| Compound | Symmetry | Functional | Electron DOS effective mass [mₑ] |
|---|---|---|---|
| CuLiI2 | I-42d, no. 122 | ML-r2SCAN+rVV10 | 0.28 |
| HfCaSr3O6 | Pna21, no. 33 | ML-r2SCAN+rVV10 | 0.85 |